La3CoAl2O9 (space group P-3m1, #164) (at 300 K) was studied in ML-r²SCAN, where its lattice thermal conductivity κ_pure of isotopically pure material equals 9.1 W m⁻¹ K⁻¹.
Within ML-r2SCAN+rVV10, LiMgIn3GeP6 (space group Cmm2, #35) (temperature: 300) is found to have a r2SCAN-BTE orientationally averaged lattice thermal conductivity at 300 K in the isotopically pure limit of 6.8 W m⁻¹ K⁻¹.
In2ThO4 (space group P4/mmm, #123) (temperature: 300) was studied in ML-r²SCAN, where its r2SCAN-BTE orientationally averaged lattice thermal conductivity at 300 K in the isotopically pure limit equals 13.3 W m⁻¹ K⁻¹.
Within ML-r2SCAN+rVV10, Ti9Si2PtS24 (space group R-3m) (at 300 K) is found to have a lattice thermal conductivity κ_pure of isotopically pure material of 4.5 W m⁻¹ K⁻¹.